Surrogate-model predictions for materials that may not exist (not calculations)

crystal, method, remark, formation energy per atom (E_form) [eV/atom]
Si0.75Al0.25OxNy glass (N/(N+O) = 0.71), ML-r²SCAN+rVV10, a learned potential made the glass, -1.62
amorphous Ni62Y27N11, ML-r²SCAN, a learned potential made the glass, -0.40
Ge4In10Te86 glass, ML-r²SCAN+rVV10, a learned potential made the glass, 0.01
In0.53Si0.34Y0.13OxNy glass (N/(N+O) = 0.46), ML-r²SCAN+rVV10, a learned potential made the glass, -1.70